Tb2O2S [P-3m1] was studied in ML-r²SCAN, where its C13 equals 81 GPa.

La4Ni3Pd4Rh [Pmm2] was studied in ML-r²SCAN, where its interband ε2 at 1.5 eV equals 27.